AgGe₃Sb₄ (#31) | ML-DFT-r2SCAN | formation energy from the elements 0.13 eV/atom
LaBaLiTeO₆ (#146) | ML-DFT-r2SCAN | formation energy from the elements -2.49 eV/atom
Al₂SnIrSc₃Ge₂ (#38) | ML-DFT-r2SCAN | formation energy from the elements -0.83 eV/atom
calcium hexafluorozirconate (#67) | ML-DFT-r2SCAN | formation energy from the elements -3.92 eV/atom
Pb₃Zr₅P (#193) | ML-DFT-r2SCAN | formation energy from the elements -0.71 eV/atom
ordered Sc₂RhIn₀.₅Ga₀.₅ (#166) | ML-DFT-r2SCAN | formation energy from the elements -0.76 eV/atom
Al₂ScNa₃Te₆ (#12) | ML-r²SCAN+rVV10 | formation energy from the elements -0.97 eV/atom
Bi3SbBr2O4F6 (C2/m) | ML-r²SCAN+rVV10 | formation energy from the elements -1.83 eV/atom
Y2Rh5GaB2 (P4/mbm) | ML-DFT-r2SCAN | formation energy from the elements -0.88 eV/atom
Mo4Cd2P (Cm) | ML-DFT-r2SCAN | formation energy from the elements -0.06 eV/atom
Cs2TaNiSe4 (C2/c) | ML-DFT-r2SCAN | formation energy from the elements -1.12 eV/atom
CaH₆S₄O₁₆ (#14) | ML-r²SCAN+rVV10 | formation energy from the elements -1.52 eV/atom
Sr3Tb4Ti15Te2O37 (P1) | ML-DFT-HSE06 | formation energy from the elements -3.19 eV/atom
Sc3SiSb (I4/mmm) | ML-DFT-r2SCAN | formation energy from the elements -0.87 eV/atom
Nb₅C₄ (#87) | ML-DFT-r2SCAN | formation energy from the elements -0.63 eV/atom
Y₂₁V₂₈Ni₁₄TePb₈ (#146) | ML-DFT-r2SCAN | formation energy from the elements -0.24 eV/atom
Zn₂CeLiH₈ (#147) | ML-DFT-r2SCAN | formation energy from the elements -0.30 eV/atom
InTaTe₂O₈ (#29) | ML-DFT-r2SCAN | formation energy from the elements -1.85 eV/atom
Cs6Zr2Cu4TeBr14 (C2/m) | ML-r²SCAN+D4 | formation energy from the elements -1.46 eV/atom
Au₂GeSb (#187) | ML-r²SCAN+rVV10 | formation energy from the elements 0.05 eV/atom
HfAl₂Pt₉ (#123) | ML-DFT-r2SCAN | formation energy from the elements -0.87 eV/atom
AlFe₁₀Co₂₈As₂Ir₈ (#65) | ML-DFT-r2SCAN | formation energy from the elements -0.09 eV/atom
Mn₂TiGeC (#63) | ML-DFT-r2SCAN | formation energy from the elements -0.32 eV/atom
GaSn₄ (#15) | ML-DFT-r2SCAN | formation energy from the elements 0.08 eV/atom
GaNa₈SiF₁₀ (#81) | ML-r²SCAN+rVV10 | formation energy from the elements -2.74 eV/atom
CdRb₂CsBr₅ (#71) | ML-r²SCAN+rVV10 | formation energy from the elements -1.70 eV/atom
ordered BeGeSb₀.₅P₁.₅ (#5) | ML-DFT-HSE06 | formation energy from the elements -0.22 eV/atom
Pt₂NiMo (#139) | ML-DFT-r2SCAN | formation energy from the elements -0.24 eV/atom
ZrFe₃O₈ (#71) | ML-DFT-HSE06 | formation energy from the elements -1.80 eV/atom
In₂Ca₂Sb₆SF₃₈ (#82) | ML-r²SCAN+rVV10 | formation energy from the elements -2.72 eV/atom
Ti₂Cs₃O₂Br₇ (#63) | ML-DFT-r2SCAN | formation energy from the elements -2.09 eV/atom
GaFeB (#65) | ML-DFT-r2SCAN | formation energy from the elements -0.07 eV/atom